Estimated by a model fitted to DFT

Compound	Theory	Remark	Interface separation energy [J/m2]
Fe (110) (Im-3m)/CaAgP (10-10) (P-62m) stack	ML-r2SCAN+rVV10	this method failed a lab check: work of separation	2.83